- ZnCdMg$_{2}$Te$_{4}$ (space group Fmmm, orthorhombic): ML-r2SCAN+rVV10 vibrational free energy (1000 K) -489 meV/atom
- VK$_{2}$F$_{6}$ (space group P4$_{2}$/mnm, tetragonal): ML-HSE06 electronic polarisability 9.0 Å³ per formula unit
- N$_{2}$H$_{8}$Sn$_{5}$ (space group P2$_{1}$/c, monoclinic): ML-r2SCAN+rVV10 shifted to the HSE06 gap efficiency of an ideal solar cell 0.5 μm thick by direct absorption 20.1 %
- LiHf2UP2W14O56 (space group R-3): ML-r2SCAN+U estimated band gap with spin-orbit coupling 1.61 eV
- Bi$_{5}$Ga$_{4}$Zn$_{2}$NdSrAs$_{3}$ (space group P1, triclinic): ML-r2SCAN+rVV10 states at Fermi level with spin-orbit coupling 0.212 per eV per atom
- MgCu$_{4}$O$_{3}$ (space group Ima2, orthorhombic): ML-r2SCAN + spin-orbit coupling conduction spin splitting coefficient α 0.0702 eV Å
- Al$_{3}$Fr$_{2}$Br$_{8}$ (space group Pnma, orthorhombic): ML-r2SCAN+U+rVV10 shifted to the HSE06 gap onset of direct absorption at 10 per μm 4.74 eV
- Al$_{4}$CuSc (space group P$\bar{1}$, triclinic): ML-r²SCAN elastic constant (C66) 61.7 GPa
- SrY$_{2}$P$_{4}$O$_{14}$ (space group P$\bar{1}$, triclinic): ML-r2SCAN shifted to the HSE06 gap estimated onset above band gap 0.614 eV
- Ca4FeAs8Ir3Pd4 (space group I-4m2): ML-r²SCAN interband ε2 (0.75 eV) 35.9
- Mg2In (space group P-62m): ML-r²SCAN Young's modulus 48.8 GPa
- In$_{3}$Ag$_{10}$ (space group P6$_{3}$/m, hexagonal): ML-r²SCAN Young's modulus 70 GPa